Estimates, from a fitted model

ML-estimated bandgap [eV]
RuZn<sub>2</sub>SO<sub>7</sub>: 2.53
tetragonal InGaMgSe<sub>4</sub> (I-4, #82): 2.60
PbNaCs<sub>2</sub>Cl<sub>6</sub>: 3.54
Cu<sub>1.6</sub>Bi<sub>0.4</sub>O: 1.33
AgRh0.95Al0.05O2: 1.77
hexagonal K<sub>2</sub>Re<sub>0.25</sub>Mn<sub>0.75</sub>H<sub>9</sub> (P-62m, #189): 4.14
TlB<sub>3</sub>P<sub>2</sub>S<sub>10</sub>: 3.09
MnBi<sub>1.2</sub>Sb<sub>0.8</sub>Te<sub>4</sub>: 0.10